Compound	Symmetry	Functional	Remark	Result
interface of β-Al1.25Ga0.75O3 with β-Al0.75Ga1.25O3, (001) orientation, at the in-plane lattice constant of β-Ga2O3	-	an ML model of a dielectric-dependent hybrid with spin–orbit coupling	this method failed a lab check	conduction-band edge of β-Al0.75Ga1.25O3 above that of β-Al1.25Ga0.75O3 -0.47 eV
SrLaCaBiO6(010)	Pc	ML-r2SCAN meta-GGA	-	surface energy γ 1.12 J/m²